Surrogate-model predictions:

compound	space group	case	theory	remark	result
CuPuO3	No. 12	oxygen-site vacancy (V_O), growth conditions most conducive to defect formation	ML-r2SCAN with HSE06 band edges	further charges may be stable	defect formation enthalpy with the Fermi energy at midgap 1.15 eV
Mg6OsTi5Br36	P321	In on Mg's site	an ML model of the study of a defect (r2SCAN+rVV10, against HSE06's band edges, with one trapped carrier's self-interaction removed)	further charges may be stable	formation energy of the defect with the Fermi level at mid-gap, under growth conditions that favour it 0.16 eV
PdPtS4	P21/c	interstitial H	an ML model of the study of a defect (r2SCAN+rVV10, against HSE06's band edges)	further charges may be stable	formation energy of the defect with the Fermi level at mid-gap, under growth conditions that favour it 1.35 eV
Mg5BaO6	C2/m	La on Ba's site, in the growth that favours it most	ML-r2SCAN with HSE06 band edges	further charges may be stable	defect formation enthalpy with the Fermi energy at midgap -0.94 eV
MgZn7Se8	No. 216	lithium dopant on a zinc site (Li_Zn), growth conditions most conducive to defect formation	ML-r2SCAN with HSE06 band edges	further charges may be stable	defect formation enthalpy with the Fermi energy at midgap -0.01 eV
SrMgP3O2N5	No. 14	silver dopant on a strontium site (Ag_Sr), growth conditions most conducive to defect formation	ML-r2SCAN with HSE06 band edges	further charges may be stable	defect formation enthalpy with the Fermi energy at midgap 1.25 eV
AsGaS3	No. 62	arsenic-site vacancy (V_As), growth conditions most conducive to defect formation	ML-r2SCAN+rVV10 with HSE06 band edges	further charges may be stable	defect formation enthalpy with the Fermi energy at midgap 1.00 eV
Ag2GeS3	No. 36	zirconium dopant on a germanium site (Zr_Ge)	an ML model of the study of a defect (r2SCAN, against HSE06's band edges)	further charges may be stable	formation energy of the defect with the Fermi level at mid-gap, under growth conditions that favour it 0.75 eV
Ga4AsP3	No. 215	interstitial beryllium (Be_i), growth conditions most conducive to defect formation	ML-r2SCAN with HSE06 band edges	further charges may be stable	defect formation enthalpy with the Fermi energy at midgap 2.37 eV
ClB2O4F	No. 145	boron-site vacancy (V_B), growth conditions most conducive to defect formation	ML-r2SCAN with HSE06 band edges	further charges may be stable	defect formation enthalpy with the Fermi energy at midgap 2.98 eV
AgAuGeSe3	Cc	interstitial Se, in the growth that favours it most	ML-r2SCAN+rVV10 with HSE06 band edges	further charges may be stable	defect formation enthalpy with the Fermi energy at midgap 1.30 eV
Mg2NF	No. 141	lithium dopant on a magnesium site (Li_Mg), growth conditions most conducive to defect formation	ML-r2SCAN with HSE06 band edges	further charges may be stable	defect formation enthalpy with the Fermi energy at midgap 1.38 eV